Within ML-r²SCAN+rVV10, Ag2Tm2Ba3O5Te2 [I4/mmm] is found to have a shear modulus μ of 41.2 GPa.
a GaP0.875Sb0.125/GaAs0.875P0.125 heterostructure on GaP0.8125Sb0.1875(001) was studied in ML-HSE06 + spin-orbit coupling (remark: this method failed a lab check), where its VBO (GaP0.875Sb0.125 − GaAs0.875P0.125) equals -0.15 eV.
Y2Ir2Pb [P4/mbm] was studied in ML-r2SCAN, where its bulk modulus B0 equals 115 GPa.
Li2Si4Sn2GeTe13 [I4mm] was studied in ML-HSE06, where its estimated bandgap equals 0.79 eV.
Within ML-r2SCAN, LaThC [P4/nmm] is found to have an average linear thermal expansion coefficient at room temperature of 7.7 ppm/°C.
Within ML-r2SCAN, Y11Ge3C3Se3S4 [R-3m] is found to have a ρ(300 K) of 57 μΩ-cm.
Se65Ge28Sn7 glass was studied in ML-r2SCAN (remark: a learned potential made the glass), where its dielectric constant κ (static) equals 10.5.
Within ML-r²SCAN with HSE06's shift, Se72Te22Ge6 glass (remark: a learned potential made the glass; this method failed a lab check) is found to have an estimated Tauc optical gap of 1.06 eV.
The (001) surface of Sm3Li4Ge4 [Immm] was studied in an ML model of the study of adsorption in HSE06+D4 (starting from r²SCAN's structures), where its HSE06-D4 Ead of O equals -2.26 eV.
Within ML-r2SCAN, Rb6ZnCu2SiSe5S2 [P1] (temperature: 300) is found to have an isotopically pure average lattice thermal conductivity at room temperature (r2SCAN, BTE) of 0.41 W m-1 K-1.
Within ML-HSE06, MnRbI3 [P-1] is found to have an estimated bandgap of 4.15 eV.
amorphous Zr51Y49 oxynitride with 15% N was studied in ML-r²SCAN with HSE06's shift (remark: a learned potential made the glass; this method failed a lab check), where its estimated Tauc optical gap equals 3.83 eV.
Ta2O5-TeO2-Y2O3 glass (molar ratio 46.5:45:8.5) was studied in ML-r²SCAN+rVV10 (remark: a learned potential made the glass), where its per-atom formation energy equals -2.61 eV per atom.
Within ML-r²SCAN+rVV10 with HSE06 band edges, Si3Ge (210) [diamond structure (310)] covered by V3Si (100) (remark: this method failed a lab check) is found to have an electron injection barrier of 0.44 eV.
Within ML-r²SCAN+rVV10, GdBiS3 [R3m] is found to have a shear modulus μ of 20.8 GPa.
Within ML-r²SCAN+rVV10 with HSE06 band edges, ScVO4 (100) covered by Ni (111) (remark: this method failed a lab check) is found to have an electron injection barrier of 0.41 eV.
Tb2BaSe4 [P2/m] was studied in ML-HSE06 (remark: 4f levels left out), where its estimated bandgap equals 2.00 eV.
Within ML-r2SCAN, W3V2Ta3 [Immm] is found to have a formation energy per atom of -0.07 eV per atom.
CoH [Fm-3m] was studied in ML-r2SCAN, where its ωp equals 5.59 eV.
TlNa2Cl3 [Pmc2_1] was studied in ML-r2SCAN, where its formation energy per atom equals -1.76 eV per atom.
Within an ML model of a learned potential, amorphous Si69Sc31 oxynitride with 21% N is found to have a ρ of 2.84 g/cm^3.
Within ML-r2SCAN, Au-doped Pt at 400 K is found to have a free energy of solute segregation to grain boundaries of -0.19 eV.
CaNb2O6 (010) covered by Ni2B (110) was studied in ML-r²SCAN+rVV10 with HSE06 band edges (remark: this method failed a lab check), where its electron injection barrier equals 1.24 eV.
Within ML-r2SCAN, the (211) surface of InHf6Sb [Pm-3] is found to have a workfunction of 3.71 eV.
La2BiO2 (101) deposited on AlGaAs2 (001) [zincblende (100)] was studied in ML-r²SCAN+rVV10 (remark: this method failed a lab check), where its ideal work of separation (W_sep) equals 1.05 J m-2.
amorphous Ta80Co20 oxide was studied in ML-r²SCAN+rVV10 (remark: a learned potential made the glass), where its elastic modulus equals 93 GPa.
a β-Al0.25In0.5Ga1.25O3/β-Al0.75In0.25GaO3 heterostructure on β-Ga2O3(−201) was studied in an ML model of a dielectric-dependent hybrid + spin-orbit coupling (remark: this method failed a lab check), where its CBO (β-Al0.75In0.25GaO3 − β-Al0.25In0.5Ga1.25O3) equals 0.56 eV.
BaGa2Sn10GeSe14 [P1] was studied in ML-r²SCAN+rVV10, where its formation energy per atom equals -0.56 eV per atom.
Within ML-r2SCAN, amorphous SiO2/HfO2 with an oxide layer of 50% Mo and 50% Ge (remark: a learned potential made the glass; this method failed a lab check; the HfO2 is largely crystalline) is found to have a ΔVth of -0.181 V.
Ge35As26Se24Te15 glass was studied in ML-r²SCAN with HSE06's shift (remark: a learned potential made the glass; this method failed a lab check), where its estimated Tauc optical gap equals 0.70 eV.
Within ML-r²SCAN+rVV10, Y3Sc3Te3Pt4 [Im-3] is found to have an ωp of 2.05 eV.
Within ML-r2SCAN, the (10-10) surface of Na6CoS4 [P63mc] is found to have a VBM depth below vacuum of 2.92 eV.